# Predictions of a model fitted to DFT for possibly hypothetical materials

| compound | space group | system | theory | defect formation energy [eV] |
|---|---|---|---|---|
| BaCuOSe | Cmme | V$_{\mathrm{O}}$ (q = 0) defect, O-rich chemical potentials | ML-DFT-r2SCAN | 2.67 |
| La2Y3Ru2 | C2/m | neutral Ru vacancy, Ru-rich | ML-DFT-r2SCAN | 1.18 |
| Mg$_{12}$Nb$_{4}$Pt$_{9}$ | F-43m | V$_{\mathrm{Pt}}$ (q = 0) defect, Pt-rich chemical potentials | ML-DFT-r2SCAN | 1.93 |
| C2S | I4/mmm | V$_{\mathrm{O}}$ (q = 0) defect, O-rich chemical potentials | ML-DFT-r2SCAN | 6.60 |
| SrLaRhSn2 | P4/nmm | neutral Sn vacancy, Sn-rich | ML-DFT-r2SCAN | 2.11 |
| CoNY | P4$_{2}$/mmc | V$_{\mathrm{N}}$ (q = 0) defect, N-rich chemical potentials | ML-DFT-r2SCAN | 3.59 |
| Si16TeS31 | C2 | neutral Si vacancy, Si-rich | ML-DFT-r2SCAN | 2.36 |
| CGe$_{2}$Mn$_{6}$N | P4/mmm | V$_{\mathrm{Ge}}$ (q = 0) defect, Ge-rich chemical potentials | ML-DFT-r2SCAN | 1.49 |
| B$_{3}$C$_{2}$Hf$_{4}$ | Cmcm | V$_{\mathrm{C}}$ (q = 0) defect, C-rich chemical potentials | ML-DFT-r2SCAN | 2.26 |
| O$_{16}$PtZr$_{7}$ | P-42m | V$_{\mathrm{O}}$ (q = 0) defect, O-rich chemical potentials | ML-DFT-r2SCAN | 2.71 |
| La2Sn3S6 | C2/m | neutral S vacancy, S-rich | ML-HSE06+D3 | 2.96 |
| Zr8N7 | C2/m | neutral N vacancy, N-rich | ML-DFT-r2SCAN | 3.53 |